amorphous In72Si16Sn7B5 oxide / ML-r²SCAN (remark: a learned potential made the glass) / static dielectric constant 13.6
Co₂GeTe₅ (Pbam, #55) / ML-r2SCAN+rVV10 / plasma frequency 1.96 eV
Ba0.5Pb0.5Sn0.5Ti0.5O3/KNbO3 on SrTiO3(001) / an ML model of a dielectric-dependent hybrid + spin-orbit coupling (remark: this method failed a lab check) / hole barrier from the first layer into the second 0.57 eV
CsK(BH₄)₂ (C2/m, #12) / ML-HSE06 / estimated band gap 7.17 eV
amorphous As22Ge18Te60 / ML-r²SCAN (remark: a learned potential made the glass) / static dielectric constant 23.1
amorphous Al68Y19Co13 oxide / ML-r2SCAN+rVV10 (remark: a learned potential made the glass) / formation energy -3.22 eV/atom
76Sc₂O₃·24La₂O₃ glass / ML-r2SCAN+rVV10 (remark: a learned potential made the glass) / Young's modulus 118 GPa
RbSbBrF₃ (P1̄, #2), (001) surface / ML-r²SCAN / surface energy 0.13 J/m²
NbSe₂(0001) (P6₃/mmc)/Na₂S(111) (Fm3̄m) interface / ML-r2SCAN+rVV10 (remark: this method failed a lab check) / work of separation 0.37 J/m²
Fe(110)–monolayer h-BN interface / ML-r2SCAN+rVV10 / unrelaxed work of separation 1.15 J/m²
LaAl₀.₂₅Sc₀.₇₅O₃/YLuO₃ (substrate: LaAl₀.₂₅Y₀.₇₅O₃(001)) / an ML model of a dielectric-dependent hybrid + spin-orbit coupling (remark: this method failed a lab check) / hole barrier from the first layer into the second -0.23 eV
46Y₂O₃-26.3WO₃-21.9GeO₂-5.8SiO₂ glass (mol%) / ML-r2SCAN+rVV10 (remark: a learned potential made the glass) / formation energy -3.18 eV/atom